## cubic rubidium tantalate
ML-DD-r2SCANH with spin-orbit coupling results
estimated E_g: 4.0 eV

## Ag2Au2SiTe4 (C2)
ML-HSE06 hybrid DFT results
estimated E_g: 1.0 eV

## Sr3TaO5 (P4/mbm)
ML-HSE06 hybrid DFT results
estimated E_g: 0.3 eV

## Cs3PuNb2O8 (Pmm2)
ML-HSE06 hybrid DFT results
estimated E_g: 2.7 eV

## BaPt2BiP (P21/m)
ML-HSE06 hybrid DFT results
estimated E_g: 0.0 eV

## Ni3CuCd4Zn4 (Pm)
ML-HSE06 hybrid DFT results
estimated E_g: 0.0 eV

## Ti2V2ZnN2 (Cmcm)
ML-HSE06 hybrid DFT results
estimated E_g: 0.0 eV

## Y3BiN2 (I4/mmm)
ML-HSE06 hybrid DFT results
estimated E_g: 0.0 eV

## RbNaCuBr4 (P2_1/m)
ML-HSE06 hybrid DFT results
estimated E_g: 1.3 eV

## Sr4NpN5 (I4)
ML-HSE06 hybrid DFT results
estimated E_g: 2.3 eV

## Pd7In2Ga2 (P-1)
ML-HSE06 hybrid DFT results
estimated E_g: 0.0 eV

## beryllium nitride (P2_13)
ML-HSE06 hybrid DFT results
estimated E_g: 4.9 eV

## RbNa2SbCl6 (R3)
ML-HSE06 hybrid DFT results
estimated E_g: 4.5 eV

## Rb2Li2MnIn2I13 (Pm)
ML-HSE06 hybrid DFT results
estimated E_g: 0.5 eV

## CdTeO2 (R-3m)
ML-HSE06 hybrid DFT results
estimated E_g: 0.0 eV

## BaCa2O3 (I4/mmm)
ML-HSE06 hybrid DFT results
estimated E_g: 3.7 eV

## CaNiMn3O8 (R-3m)
ML-HSE06 hybrid DFT results
estimated E_g: 3.2 eV

## Cu2I3F (C2/m)
ML-HSE06 hybrid DFT results
estimated E_g: 0.8 eV

## VMo7PdAu3 (C2/m)
ML-HSE06 hybrid DFT results
estimated E_g: 0.0 eV

## RaZr2O5 (Cmce)
ML-HSE06 hybrid DFT results
estimated E_g: 5.1 eV

## Mg7Mn3V3O13 (R3)
ML-HSE06 hybrid DFT results
estimated E_g: 2.9 eV

## RbNaTl2Te4 (R3)
ML-DD-r2SCANH with spin-orbit coupling results
estimated E_g: 1.1 eV

## CsTa3Mo2O14 (R32)
ML-HSE06 hybrid DFT results
estimated E_g: 4.5 eV

## Ba2CaTeO6 (Fm-3m)
ML-HSE06 hybrid DFT results
estimated E_g: 5.3 eV